an ML model of a dielectric-dependent hybrid + spin-orbit coupling gives the interface of SrSn0.25Ti0.75O3 with KTaO3, coherently strained to (001)-oriented PbSn0.5Ti0.5O3 (remark: this method failed a lab check) an electron barrier from the first layer into the second of -0.12 eV. an ML model of a dielectric-dependent hybrid + spin-orbit coupling gives the interface of CaTiO3 with LaGa0.25Sc0.75O3, coherently strained to (001)-oriented Ba0.5Pb0.5TiO3 (remark: this method failed a lab check) an electron barrier from the first layer into the second of 2.62 eV. an ML model of a dielectric-dependent hybrid + spin-orbit coupling predicts that the interface of KTa0.25Sb0.75O3 with CaHf0.75Ge0.25O3, coherently strained to (001)-oriented PbZrO3 (remark: this method failed a lab check) has an electron barrier from the first layer into the second of 3.76 eV. an ML model of a dielectric-dependent hybrid + spin-orbit coupling predicts that the interface of LaSc0.5Y0.5O3 with Sr0.5Pb0.5Zr0.5Ge0.5O3, coherently strained to (001)-oriented CaSnO3 (remark: this method failed a lab check) has an electron barrier from the first layer into the second of -1.61 eV. an ML model of a dielectric-dependent hybrid + spin-orbit coupling predicts that the interface of PbTiO3 with La0.5Y0.5Sc0.75In0.25O3, coherently strained to (001)-oriented PbHfO3 (remark: this method failed a lab check) has an electron barrier from the first layer into the second of 2.89 eV. an ML model of a dielectric-dependent hybrid + spin-orbit coupling predicts that CaSn0.5Ti0.5O3/Ba0.5Pb0.5HfO3 on SrSnO3(001) (remark: this method failed a lab check) has an electron barrier from the first layer into the second of 0.08 eV. an ML model of a dielectric-dependent hybrid + spin-orbit coupling predicts that the interface of SrSnO3 with AgTaO3, coherently strained to (001)-oriented SrTiO3 (remark: this method failed a lab check) has an electron barrier from the first layer into the second of -0.22 eV. an ML model of a dielectric-dependent hybrid + spin-orbit coupling gives the interface of NaTa0.5Nb0.5O3 with NaSbO3, coherently strained to (001)-oriented KTa0.75Nb0.25O3 (remark: this method failed a lab check) an electron barrier from the first layer into the second of -1.25 eV. an ML model of a dielectric-dependent hybrid + spin-orbit coupling gives the interface of KTaO3 with AgNbO3, coherently strained to (001)-oriented PrScO3 (remark: this method failed a lab check) an electron barrier from the first layer into the second of -0.64 eV. an ML model of a dielectric-dependent hybrid + spin-orbit coupling gives the interface of SrZr0.75Sn0.25O3 with BaSnO3, coherently strained to (001)-oriented AgNbO3 (remark: this method failed a lab check) an electron barrier from the first layer into the second of -2.85 eV. an ML model of a dielectric-dependent hybrid + spin-orbit coupling predicts that β-Ga2O3/β-In0.5Ga1.5O3 on β-AlIn0.5Ga0.5O3(010) (remark: this method failed a lab check) has an electron barrier from the first layer into the second of -0.42 eV. an ML model of a dielectric-dependent hybrid + spin-orbit coupling predicts that the interface of PbSnO3 with La0.5Y0.5ScO3, coherently strained to (001)-oriented K0.5Ag0.5TaO3 (remark: this method failed a lab check) has an electron barrier from the first layer into the second of 2.70 eV. an ML model of a dielectric-dependent hybrid + spin-orbit coupling predicts that the interface of BiAl0.75Sc0.25O3 with KTaO3, coherently strained to (001)-oriented PrScO3 (remark: this method failed a lab check) has an electron barrier from the first layer into the second of 0.15 eV. an ML model of a dielectric-dependent hybrid + spin-orbit coupling predicts that β-Al0.5Ga1.5O3/β-Al0.25In0.25Ga1.5O3 on β-Al0.25In0.25Ga1.5O3(001) (remark: this method failed a lab check) has an electron barrier from the first layer into the second of -0.33 eV. an ML model of a dielectric-dependent hybrid + spin-orbit coupling predicts that the interface of β-Al1.25In0.25Ga0.5O3 with β-Al1.5Ga0.5O3, coherently strained to (010)-oriented β-Ga2O3 (remark: this method failed a lab check) has an electron barrier from the first layer into the second of 0.72 eV. an ML model of a dielectric-dependent hybrid + spin-orbit coupling gives the interface of SrZr0.5Ti0.5O3 with CaSnO3, coherently strained to (001)-oriented BaZrO3 (remark: this method failed a lab check) an electron barrier from the first layer into the second of -0.83 eV. an ML model of a dielectric-dependent hybrid + spin-orbit coupling predicts that PbTiO3/BaSnO3 on Ba0.5Pb0.5ZrO3(001) (remark: this method failed a lab check) has an electron barrier from the first layer into the second of -0.76 eV. an ML model of a dielectric-dependent hybrid + spin-orbit coupling gives the interface of β-Al0.25Ga1.75O3 with β-Al1.25In0.25Ga0.5O3, coherently strained to (001)-oriented β-Al1.5In0.5O3 (remark: this method failed a lab check) an electron barrier from the first layer into the second of 0.45 eV. an ML model of a dielectric-dependent hybrid + spin-orbit coupling predicts that the interface of AgNbO3 with Y0.5Bi0.5ScO3, coherently strained to (001)-oriented SrZr0.5Sn0.5O3 (remark: this method failed a lab check) has an electron barrier from the first layer into the second of 1.89 eV. an ML model of a dielectric-dependent hybrid + spin-orbit coupling predicts that the interface of Sr0.5Pb0.5ZrO3 with AgTa0.75Nb0.25O3, coherently strained to (001)-oriented YScO3 (remark: this method failed a lab check) has an electron barrier from the first layer into the second of -1.54 eV. an ML model of a dielectric-dependent hybrid + spin-orbit coupling predicts that the interface of SrSnO3 with Sr0.5Pb0.5TiO3, coherently strained to (001)-oriented Sr0.5Ca0.5SnO3 (remark: this method failed a lab check) has an electron barrier from the first layer into the second of -0.18 eV. an ML model of a dielectric-dependent hybrid + spin-orbit coupling gives KNbO3/BaSnO3 on KTa0.5Nb0.5O3(001) (remark: this method failed a lab check) an electron barrier from the first layer into the second of 0.23 eV. an ML model of a dielectric-dependent hybrid + spin-orbit coupling predicts that the interface of PbTiO3 with CaGeO3, coherently strained to (001)-oriented CaTiO3 (remark: this method failed a lab check) has an electron barrier from the first layer into the second of 0.26 eV. an ML model of a dielectric-dependent hybrid + spin-orbit coupling gives the interface of KTaO3 with Ba0.5Sr0.5Sn0.5Ti0.5O3, coherently strained to (001)-oriented SrTiO3 (remark: this method failed a lab check) an electron barrier from the first layer into the second of 1.42 eV. an ML model of a dielectric-dependent hybrid + spin-orbit coupling predicts that the interface of β-Al1.5In0.5O3 with β-Ga2O3, coherently strained to (001)-oriented β-Al0.75In0.5Ga0.75O3 (remark: this method failed a lab check) has an electron barrier from the first layer into the second of -0.84 eV. an ML model of a dielectric-dependent hybrid + spin-orbit coupling gives the interface of β-Al1.5In0.5O3 with β-Al0.75In0.25GaO3, coherently strained to (001)-oriented β-Ga2O3 (remark: this method failed a lab check) an electron barrier from the first layer into the second of -0.36 eV. an ML model of a dielectric-dependent hybrid + spin-orbit coupling gives the interface of NaTa0.75Sb0.25O3 with PbTiO3, coherently strained to (001)-oriented SrTiO3 (remark: this method failed a lab check) an electron barrier from the first layer into the second of -0.73 eV. an ML model of a dielectric-dependent hybrid + spin-orbit coupling gives β-AlIn0.25Ga0.75O3/β-AlIn0.5Ga0.5O3 on β-Al0.25In0.25Ga1.5O3(001) (remark: this method failed a lab check) an electron barrier from the first layer into the second of -0.35 eV. an ML model of a dielectric-dependent hybrid + spin-orbit coupling predicts that the interface of Ba0.5Ca0.5HfO3 with K0.5Ag0.5TaO3, coherently strained to (001)-oriented La0.5Bi0.5Al0.25Sc0.75O3 (remark: this method failed a lab check) has an electron barrier from the first layer into the second of -1.87 eV. an ML model of a dielectric-dependent hybrid + spin-orbit coupling predicts that the interface of KNbO3 with La0.5Y0.5Sc0.5In0.5O3, coherently strained to (001)-oriented LaSc0.25In0.75O3 (remark: this method failed a lab check) has an electron barrier from the first layer into the second of 3.18 eV. an ML model of a dielectric-dependent hybrid + spin-orbit coupling predicts that the interface of β-AlGaO3 with β-Al1.5In0.25Ga0.25O3, coherently strained to (001)-oriented β-Al0.75Ga1.25O3 (remark: this method failed a lab check) has an electron barrier from the first layer into the second of -0.08 eV. an ML model of a dielectric-dependent hybrid + spin-orbit coupling predicts that La0.5Bi0.5Sc0.5Y0.5O3/Sr0.5Pb0.5HfO3 on Ba0.5Sr0.5HfO3(001) (remark: this method failed a lab check) has an electron barrier from the first layer into the second of 0.41 eV.